Approximate values from a learned model for materials that may not exist (not simulated directly)

* (201) LiKZn₄Fe₂O₈ surface in P2₁: ML-r2SCAN meta-GGA IP 4.55 eV
* (100) Al₈As₁₀Se₉ surface in Pa3̄: ML-r²SCAN+rVV10 IP 5.42 eV
* GeSb2Se6 in C2/c, (010) surface: ML-r²SCAN+rVV10 IP 5.59 eV
* thorium dioxide (ThO₂) in Pnma, (101) slab: ML-r2SCAN meta-GGA IP 6.14 eV
* (010) KAgLaCl₅ surface in C2/c: ML-r²SCAN+rVV10 IP 6.55 eV
* rubidium selenide (Rb₂Se) in Pnma, (011) slab: ML-r2SCAN meta-GGA IP 2.79 eV
* (112̄0) CdGaPS surface in R3m: ML-r2SCAN meta-GGA IP 5.88 eV
* (100) CdMgO₂ surface in Pna2₁: ML-r2SCAN meta-GGA IP 5.68 eV